Within ML-r²SCAN+rVV10, Zr$_5$P$_2$Te$_4$ in bilayer form (remark: this method failed a lab check) is found to have a work of adhesion (W$_{ad}$) of 0.38 J/m2.
a bilayer of IrCoTe₄ was studied in ML-r²SCAN+rVV10 (remark: this method failed a lab check), where its work of adhesion (W$_{ad}$) equals 0.75 J/m2.
Within ML-r²SCAN+rVV10, P$_2$Se$_2$S in bilayer form (remark: this method failed a lab check) is found to have a work of adhesion (W$_{ad}$) of 0.28 J/m2.
bilayer HfZrS6 was studied in ML-r²SCAN+rVV10 (remark: this method failed a lab check), where its work of adhesion (W$_{ad}$) equals 0.32 J/m2.
bilayer TaS2Cl2 was studied in ML-r²SCAN+rVV10 (remark: this method failed a lab check), where its work of adhesion (W$_{ad}$) equals 0.23 J/m2.
Pt$_2$AsTe$_2$ in bilayer form was studied in ML-r²SCAN+rVV10 (remark: this method failed a lab check), where its work of adhesion (W$_{ad}$) equals 0.46 J/m2.
bilayer TiCl2 was studied in ML-r²SCAN+rVV10 (remark: this method failed a lab check), where its work of adhesion (W$_{ad}$) equals 0.20 J/m2.
Pb$_2$Bi$_2$S$_5$ in bilayer form was studied in ML-r²SCAN+rVV10 (remark: this method failed a lab check), where its work of adhesion (W$_{ad}$) equals 0.29 J/m2.
bilayer AgInP2Se6 was studied in ML-r²SCAN+rVV10 (remark: this method failed a lab check), where its work of adhesion (W$_{ad}$) equals 0.27 J/m2.
Within ML-r²SCAN+rVV10, SnGeTe in bilayer form (remark: this method failed a lab check) is found to have a work of adhesion (W$_{ad}$) of 0.32 J/m2.
TaHfSe$_4$ in bilayer form was studied in ML-r²SCAN+rVV10 (remark: this method failed a lab check), where its work of adhesion (W$_{ad}$) equals 0.33 J/m2.
Within ML-r²SCAN+rVV10, PdSeO$_3$(Ag$_2$O) in bilayer form (remark: this method failed a lab check) is found to have a work of adhesion (W$_{ad}$) of 0.45 J/m2.